Machine-learning estimates, not calculations

ML-estimated HSE06 run on monoclinic HfO2, complex of a N atom occupying an O site and Sc substituting for Hf finished: neutral-state association energy = 1.64 eV